Estimated by a model fitted to DFT

zinc-blende SiGe in F-43m, Be_Si-C_Si complex, an ordered alloy by ML-HSE06 => binding energy at E_F = the valence band's top -0.03 eV
β-Ga2O3, Sb on Ga's site next to interstitial Be by ML-predicted HSE06 => energy gain upon Sb_Ga(+2) + Be_i(+2) → Sb_Ga–Be_i(+4) -1.32 eV
ZnS in F-43m, vacancy-mediated N diffusion, zinc-blende, on S's site, paired with a vacancy of S, charge +3 by ML-predicted HSE06 => diffusion barrier 1.76 eV
rutile SnO2, Y(Sn) diffusing via V(Sn) in charge state -5 by ML-estimated r2SCAN => migration energy 2.78 eV
orthorhombic YF3, mobile interstitial Ni carrying total charge +1 by ML-estimated HSE06 => diffusion barrier 1.22 eV
4H-SiC, interstitial Be with Pt at a site normally held by C as its nearest neighbour by ML-HSE06 => energy lowering upon pairing, Pt_C(0) + Be_i(0) → Pt_C–Be_i(0) 2.15 eV
alpha-quartz SiO2 in P3221, Be_i-Na_i pair by ML-HSE06 => binding energy (positive if they attract) (between neutral defects) 0.63 eV
zinc-blende GaAs, nearest-neighbor pair of a Ga vacancy and substitutional Nb on the Ga sublattice by estimated HSE06 => binding energy (positive if they attract) (Nb_Ga(+1) + v_Ga(-1) → Nb_Ga–v_Ga(0)) 1.24 eV